Surrogate-model predictions

When the H-Mn pair (H_{i}–Mn_{i}) in silicon-I is calculated with ML-predicted HSE, the pair binding energy (neutral pair from neutral constituents, positive if bound) is 2.22 eV.